Learned estimates of DFT results for known or invented materials (not first-principles results)

Calculations on the cubic BAs(110)/cubic Ge(111) interface, coincidence cell 2 with ML-r2SCAN+rVV10 with HSE06 band edges yield a valence-band offset (BAs minus Ge) of -0.52 eV. With ML-HSE06, we obtain for the hydrogen interstitial (H$_{\mathrm{i}}$) in ordered Hg$_{0.25}$Cd$_{0.75}$Se (space group Pmn2$_1$, no. 31) (remark: further charges may be stable) an ε(+1/0) − E$_v$ of 1.15 eV. With ML-r2SCAN, we obtain for Ca8As2S5 (space group I4/mmm) (at 300 K) an isotopically pure κ$_{ph}$ of 5.3 W/m·K. Calculations on Cu$_2$MgB$_2$O$_6$ (space group P2/m, no. 10) with ML-r2SCAN+U yield a bulk elastic modulus of 106 GPa. Calculations on VP$_4$ on a 4H-SiC(0001) substrate with ML-r2SCAN with HSE06 band edges (remark: this method failed a lab check) yield a Φ$_{Bn}$ of 0.68 eV. Calculations on Nb$_3$In on a GaP(100) substrate with ML-r2SCAN yield an interfacial energy γ of 0.18 J/m^2. Calculations on Sr3B2N4 (space group Pm-3m) with ML-r2SCAN+rVV10 yield an isotopically pure average lattice thermal conductivity at 300 K (r2SCAN, BTE) of 2.81 W/m·K. Calculations on KTa0.5Nb0.5O3/SrZr0.5Sn0.5O3 on SrTiO3(001) with an ML model of a dielectric-dependent hybrid+SOC (remark: this method failed a lab check) yield a valence-band offset (KTa$_{0.5}$Nb$_{0.5}$O$_3$ minus SrZr$_{0.5}$Sn$_{0.5}$O$_3$) of 0.48 eV. With ML-r2SCAN, we obtain for the Sc-Cr-Cu-Pd compound Sc$_3$CrCu$_3$Pd$_9$ (space group Cmmm, no. 65) an estimated E$_g$ of 0.00 eV. With ML-r2SCAN+rVV10, we obtain for monolayer arsenene/HfTe$_2$ a work of separation without relaxation of 0.22 J/m^2. Calculations on carbon in molybdenum at 550 K with ML-r2SCAN yield a GB segregation free energy of -2.27 eV. Calculations on non-crystalline Al$_{0.14}$Ga$_{0.09}$As$_{0.29}$Te$_{0.36}$Se$_{0.12}$ with ML-r2SCAN+D3 (remark: a learned potential made the glass) yield an estimated energy gap excluding band tails of 1.33 eV.